## Sn7Cu8Y6At in P-42m
ML-r2SCAN meta-GGA results
plasma energy ħω_p: 3.01 eV